Surrogate-model predictions

P-3m1 Ho2O2Se(0001) on P-6c2 BaTiSi3O9(0001) by ML-estimated r²SCAN+rVV10 -> interfacial work of separation 1.39 J/m²
film of cubic Mo₃Ga(110) on trigonal SiO₂(011̄1) by ML-estimated r²SCAN+rVV10 (remark: this method failed a lab check: work of separation) -> interfacial work of separation 2.42 J/m²
Al(001) deposited on B-terminated ReB₂(0001) (rhenium diboride type) by ML-estimated r²SCAN+rVV10 (remark: this method has passed no lab check, and failed one on pairs that react) -> interfacial work of separation 2.21 J/m²
Cd(0001) deposited on VB(101) (CrB type) by ML-estimated r²SCAN+rVV10 (remark: this method has passed no lab check, and failed one on pairs that react) -> interfacial work of separation 1.94 J/m²
film of tetragonal Ta₂B(101) on trigonal MgI₂(0001) by ML-estimated r²SCAN+rVV10 (remark: this method failed a lab check: work of separation) -> interfacial work of separation 0.55 J/m²
Pb(001) deposited on TaN(001) (rock salt structure) by ML-estimated r²SCAN+rVV10 (remark: this method has passed no lab check, and failed one on pairs that react) -> interfacial work of separation 1.02 J/m²
I4/m Ti5Te4(110) on Fm-3m Yb(100) by ML-estimated r²SCAN+rVV10 -> interfacial work of separation 1.35 J/m²
film of hexagonal La(0001) on monoclinic TaAs₂(101̄) by ML-estimated r²SCAN+rVV10 -> interfacial work of separation 2.68 J/m²
P42/mbc SeO2(100) on R-3c NaNO3(10-14) by ML-estimated r²SCAN+rVV10 -> interfacial work of separation 0.3 J/m²
film of cubic TiRu(110) on antiperovskite Na₃OCl(100) by ML-estimated r²SCAN+rVV10 (remark: this method failed a lab check: work of separation) -> interfacial work of separation 1.96 J/m²
P63/mmc Os(0001) on P21/m HfSe3(001) by ML-estimated r²SCAN+rVV10 (remark: this method failed a lab check: work of separation) -> interfacial work of separation 1.42 J/m²
film of cubic LuS(100) on orthorhombic antiperovskite Ba₃GeO(010) by ML-estimated r²SCAN+rVV10 (remark: this method failed a lab check: work of separation) -> interfacial work of separation 0.91 J/m²
film of hexagonal Be(101̄0) on rhombohedral AlF₃(011̄2) by ML-estimated r²SCAN+rVV10 (remark: this method failed a lab check: work of separation) -> interfacial work of separation 0.72 J/m²
film of tetragonal K₂HgO₂(001) on stannite Ag₂ZnSnS₄(001) by ML-estimated r²SCAN+rVV10 -> interfacial work of separation 0.58 J/m²
film of fcc Cu(100) on rhombohedral BaTiF₆(101̄0) by ML-estimated r²SCAN+rVV10 (remark: this method failed a lab check: work of separation) -> interfacial work of separation 0.34 J/m²
film of β-Mo₂N(101) on cubic GaN(110) by ML-estimated r²SCAN+rVV10 (remark: this method failed a lab check: work of separation) -> interfacial work of separation 3.76 J/m²